{"formula": "Ibam SiS2(110) on Fm-3m ZrB12(111)", "xc": "ML-r2SCAN+rVV10", "closest atomic contact across the interface [Å]": 2.0}
{"formula": "rhombohedral Sr3P2O8(0001) grown on rhombohedral CdCN2(01-12)", "xc": "ML-r2SCAN+rVV10", "closest atomic contact across the interface [Å]": 2.5}